Machine-learning estimates, not calculations

[ML-estimated r2SCAN+rVV10] Nb3Sn(100) grown on Os(10-11): interfacial work of separation = 5.2 J m⁻²